Values estimated by a neural network for real and hypothetical materials (not first-principles results):

ML-r²SCAN with HSE06 band edges run on PtTe on GaN(000-1) (remark: this method failed a lab check) finished: n-type barrier height = 2.03 eV
ML-r²SCAN+rVV10 with HSE06 band edges run on α-B6O(10-11)/trigonal tin dioxide (10-10) interface finished: band offset VBM(B6O) − VBM(SnO2) = 2.38 eV
ML-r2SCAN meta-GGA run on Cu2RuO5 (P21/c, No. 14) finished: predicted band gap Eg = 0.00 eV
ML-r²SCAN+rVV10 run on amorphous Si53Na34Sr9Y4 oxide (remark: a learned potential made the glass) finished: volumetric mass density = 2.77 g/cm3